Properties predicted by machine learning for possibly hypothetical materials (not first-principles results).

Calculations on Sr and Ni on each other's sites in Sr5ThInCu6Ni (P4/nmm) (charge: 0) with ML-r2SCAN yield an energy to exchange two nearby atoms of 2.6 eV.
With ML-r2SCAN, we obtain for the (11-1) surface of BaY2WTe6 (Pm) a work function of 4.8 eV.
With ML-r2SCAN, we obtain for a (110) slab of Fe1 In2 N3 (Cmc21) a surface energy of 1.5 J/m2.
With ML-r2SCAN, we obtain for Al4As3P (P-43m) a mean linear thermal expansion at 300 K of 4 ppm/K.
With ML-HSE06, we obtain for Al1 B1 Mg1 Se1 Te3 (P1) an electronic permittivity of 6.6.
Calculations on monolayer BiOI on Ag(100) with ML-r2SCAN+rVV10 with HSE06 band edges (remark: this method failed a lab check) yield an electron barrier of -0.6 eV.
Calculations on CdI2-type PdTe2(0001) deposited on anti-ThCr2Si2-type La2BiO2(103) with ML-r2SCAN+rVV10 (remark: this method failed a lab check) yield a work of separation of 0.7 J/m².
With ML-r2SCAN+rVV10, we obtain for amorphous Al45P25Nb22Sr8 oxide (remark: a learned potential made the glass) a density of 3.4 g/cm³.
With ML-r2SCAN+rVV10 with HSE06 band edges, we obtain for a cubic NaCl(110)/cubic PbSe(111) junction a valence offset (film less substrate) of -3.5 eV.
With ML-r2SCAN+rVV10, we obtain for cubic ScPt3(110) deposited on tetragonal Na2HgO2(001) (remark: this method failed a lab check) a work of separation of 1.8 J/m².
Calculations on As2 Mg1 Pt2 Sr1 (P-3m1) with ML-HSE06 yield an estimated band gap of 0.0 eV.
With ML-r2SCAN+U+rVV10, we obtain for Cl6 Cr1 Cs2 Ge1 (I4/m) a hole mass of 1.8 m_e.
With ML-r2SCAN+rVV10 with HSE06 band edges, we obtain for a P-on-Ga antisite in ordered GaP0.75As0.25 (P-43m) (in the growth that favours it most) (remark: further charges may be stable) a formation energy with Fermi level in mid gap of 2.2 eV.
With ML-r2SCAN+rVV10, we obtain for B8H8I2N2 (P21/c) a mean electron mass of 3 m_e.
Calculations on a (101) slab of Cd4 Ir1 Sr1 (Pmma) with ML-r2SCAN yield a surface energy of 0.8 J/m2.
With ML-r2SCAN, we obtain for Fe3Si on a GaN(000-1) substrate an interface energy of 2.4 J/m².